Estimated by a model fitted to DFT

1. F-43m CuBr(100) on F-43m GaAs(100): estimated r2SCAN+rVV10 interface separation energy 1.5 J m⁻²